Machine-learning estimates for real and hypothetical materials.

Ba4Co3Bi12Pt9 in P6_3/m, no. 176 | ML-r2SCAN+rVV10 | shear modulus: 24.9 GPa
amorphous Si70B21Al9 oxide | ML-r2SCAN+rVV10 (remark: a learned potential made the glass) | density: 2.16 g/cm³
rutile-type RuO2 (100)/trigonal CaCd2P2 (0001) interface | ML-r2SCAN+rVV10 (remark: this method failed a lab check) | work of separation: 0.94 J/m²
Zn(O2)F2 in C2/m, no. 12 | ML-r2SCAN+rVV10 | electron effective mass: 10.5 electron masses
Pd15GaBi4 in P4/mmm, no. 123 | ML-DFT-r2SCAN | formation energy: -0.26 eV per atom
Al0.25Ga0.75As0.6875P0.3125/AlGaAs (31.25% Al) heterostructure on Ge(001) | ML-HSE06 with spin–orbit coupling (remark: this method failed a lab check) | electron barrier from the first layer into the second: -0.03 eV
InAlP (68.75% In)/SiSn (3.125% Sn) heterostructure on Ge(001) | ML-HSE06 with spin–orbit coupling (remark: this method failed a lab check) | hole barrier from the first layer into the second: -0.46 eV
La-Y-Si-O glass (cation ratio La:Y:Si = 70:21:9) | ML-DFT-HSE06 (remark: a learned potential made the glass) | predicted gap with tail states: 4.87 eV
SrCaMg4P4 in Pa-3, Na on Ca's site, in the growth that favours it most | ML-r2SCAN+rVV10 with HSE06 band edges (remark: further charges may be stable) | formation energy with Fermi level in mid gap: 0.35 eV
BaTiS3 in P2_12_12_1, no. 19 | ML-DFT-r2SCAN | mean linear thermal expansion at 300 K: 18.4 ppm/K
CaBrF5 in I4/mcm, (100) surface | ML-DFT-r2SCAN | ionization energy: 8.02 eV
Sc4ZrV2Fe8 in I4_1/a, no. 88 | ML-DFT-r2SCAN | plasma frequency: 2.83 eV
ScGe3N5 in Pnma, no. 62, native scandium interstitial | ML-r2SCAN with HSE06 band edges (remark: further charges may be stable) | transition level above valence band (+1/0): 3.25 eV
Sc3Au in Pm-3m, no. 221, Sc_Au–Au_Sc double antisite, charge: 0 | ML-DFT-r2SCAN | energy to exchange two nearby atoms: 1.62 eV
interface between YPt3 and AlGaN2 (000-1) | ML-DFT-r2SCAN | interface energy: 1.42 J/m²
Ti9Se2(170) slab in Pbam, no. 55 | ML-r2SCAN+D4 | work function: 3.65 eV
SrRhAuGe2 in P4mm, no. 99 | ML-DFT-r2SCAN | plasma frequency: 4.74 eV
film of Pb (001) on CdF2 (110) | ML-r2SCAN+rVV10 with HSE06 band edges | electron barrier: 0.54 eV
amorphous La52Si45B3 oxynitride with 35% N | ML-r2SCAN with HSE06's shift (remark: a learned potential made the glass; this method failed a lab check) | predicted Tauc gap: 4.06 eV
Pd2OCl2 in P4_12_12, no. 92 | ML-r2SCAN, quasi-harmonic to first order | mean linear thermal expansion at 300 K by r2SCAN: 6.9 10⁻⁶/K
U2RhGa8 in P4/mmm, no. 123 | ML-DFT-r2SCAN | plasma frequency: 3.16 eV
Sr2PtSb3(001) slab in P-4m2, no. 115 | ML-DFT-PBEsol | work function: 4.35 eV
V3Ga4 in R-3, no. 148 | ML-r2SCAN, from the Fermi surface | mean plasma frequency: 1.98 eV
BaLaAgS3 in Pnma, no. 62 | ML-r2SCAN+rVV10 | predicted band gap: 2.01 eV